Machine-learning estimates, not calculations

F-43m NdPdBi(110) on Pm-3m BaSnO3(110) by ML-predicted r2SCAN+rVV10 → work of separation 1.94 J/m²
tetragonal SnO(001) with a tetragonal TiH₂(101) overlayer by ML-predicted r2SCAN+rVV10 (remark: this method failed a lab check: work of separation) → work of separation 0.63 J/m²
cubic FeCo(110) with a hcp Tl(10-11) overlayer by ML-predicted r2SCAN+rVV10 → work of separation 2.09 J/m²
orthorhombic Cu₂GeTe₃(010) with a tetragonal Ni₂B(110) overlayer by ML-predicted r2SCAN+rVV10 → work of separation 2.11 J/m²
tetragonal Nb₅Se₄(100) with a cubic LuPd(110) overlayer by ML-predicted r2SCAN+rVV10 → work of separation 1.16 J/m²
fluorite-type PtIn₂(110) with a cubic LaRh₂(110) overlayer by ML-predicted r2SCAN+rVV10 → work of separation 2.49 J/m²
tetragonal HgI₂(001) with a tetragonal ZrO₂(001) overlayer by ML-predicted r2SCAN+rVV10 → work of separation 0.23 J/m²
R-3c LaCuO3(10-14) on P63/mmc Co(0001) by ML-predicted r2SCAN+rVV10 → work of separation 2.95 J/m²
cubic RbCaF₃(110) with a cubic HoTl(110) overlayer by ML-predicted r2SCAN+rVV10 (remark: this method failed a lab check: work of separation) → work of separation 1.04 J/m²
Fm-3m Cu(110) on Fm-3m Li2Te(111) by ML-predicted r2SCAN+rVV10 (remark: this method failed a lab check: work of separation) → work of separation 0.93 J/m²
cubic AlP(110) with a cubic AlAs(110) overlayer by ML-predicted r2SCAN+rVV10 → work of separation 2.16 J/m²
hexagonal NdGa₂(0001) with a tetragonal FeNi(001) overlayer by ML-predicted r2SCAN+rVV10 → work of separation 3.13 J/m²
cubic CaSe(100) with a B20 PdGa(110) overlayer by ML-predicted r2SCAN+rVV10 (remark: this method failed a lab check: work of separation) → work of separation 1.04 J/m²
cubic LuNiSb(100) with a cubic NaF(100) overlayer by ML-predicted r2SCAN+rVV10 → work of separation 0.54 J/m²
monoclinic Co₂Al₉(101) with a cubic Nb₃Pt(111) overlayer by ML-predicted r2SCAN+rVV10 → work of separation 4.29 J/m²
tetragonal SnO₂(110) with a monoclinic Ba₃P₁₄(010) overlayer by ML-predicted r2SCAN+rVV10 → work of separation 1.13 J/m²
hexagonal C(0001) with a hexagonal NbSi₂(0001) overlayer by ML-predicted r2SCAN+rVV10 → work of separation 0.39 J/m²
I-43m Li3NbO4(110) on I-42d CuAlTe2(110) by ML-predicted r2SCAN+rVV10 → work of separation 0.79 J/m²
P63/mmc Ti(0001) on P42/mnm NiF2(110) by ML-predicted r2SCAN+rVV10 (remark: this method failed a lab check: work of separation) → work of separation 1.71 J/m²
Fm-3m DyH2(111) on P4/mmm TaRu(101) by ML-predicted r2SCAN+rVV10 → work of separation 2.7 J/m²
P63/mmc Ti2AlN(0001) on I-42d AgGaTe2(101) by ML-predicted r2SCAN+rVV10 (remark: this method failed a lab check: work of separation) → work of separation 2.86 J/m²
Im-3m W(100) on P2/c ScTaO4(010) by ML-predicted r2SCAN+rVV10 (remark: this method failed a lab check: work of separation) → work of separation 2.11 J/m²
bcc W(110) with a hexagonal WC(10-10) overlayer by ML-predicted r2SCAN+rVV10 → work of separation 6.01 J/m²
P63/mmc Ru(10-11) on P4/mmm TaRu(110) by ML-predicted r2SCAN+rVV10 → work of separation 5.8 J/m²
P6/mmm HfB2(10-11) on P-3m1 Ta2C(01-11) by ML-predicted r2SCAN+rVV10 → work of separation 4.05 J/m²
orthorhombic GeF₂(011) with a fcc Cu(110) overlayer by ML-predicted r2SCAN+rVV10 (remark: this method failed a lab check: work of separation) → work of separation 0.86 J/m²
Al₃Sc(111)/lithium niobate-structured LiNbO₃(11−20) interface by ML-predicted r2SCAN+rVV10 (remark: this method failed a lab check: a work of adhesion's change between two substrates) → work of separation 1.53 J/m²
δ-ZnCl₂(100) with an α-Ga(001) overlayer by ML-predicted r2SCAN+rVV10 (remark: this method failed a lab check: work of separation) → work of separation 0.6 J/m²
P4mm PbTiO3(210) on Pnma Ca2GeO4(100) by ML-predicted r2SCAN+rVV10 → work of separation 1.41 J/m²
tetragonal Si₃Ge(112) [diamond structure (110)] with a CsCl-type TmTl(110) overlayer by ML-predicted r2SCAN+rVV10 (remark: this method failed a lab check: work of separation) → work of separation 2.39 J/m²
tetragonal LaCuOS(102) with a tetragonal YSi₂(001) overlayer by ML-predicted r2SCAN+rVV10 (remark: this method failed a lab check: work of separation) → work of separation 1.47 J/m²
orthorhombic AgCu₂PS₄(010) with a L10 MnPt(110) overlayer by ML-predicted r2SCAN+rVV10 (remark: this method failed a lab check: work of separation) → work of separation 1.62 J/m²